Estimated by a model fitted to DFT

estimated HSE06 gives the 1NN complex of substitutional Fe on the Al site with one Hf atom in place of a host Al atom in theta-Al2O3 (C2/m) a binding energy (positive if they attract) (between neutral defects) of 2.57 eV.
surrogate HSE06 gives substitutional P on the N site immediately neighbouring an interstitial Cu atom in wurtzite GaN a binding energy (positive if they attract) (P_N(0) + Cu_i(-1) → P_N–Cu_i(-1)) of 0.49 eV.
ML-predicted HSE06 predicts that the nearest-neighbour pair of Ge at a site normally held by Hf and F on the O sublattice in Hf0.5Zr0.5O2 in hafnia's polar orthorhombic form, with Hf and Zr in alternate (001) planes has a complex binding energy, F_O(+1) + Ge_Hf(-2) → F_O–Ge_Hf(-1) of 0.73 eV.
ML-HSE06 predicts that a vacant P site beside Ag in place of one In atom in zinc-blende InP has a binding energy (positive if they attract) (between neutral defects) of 2.31 eV.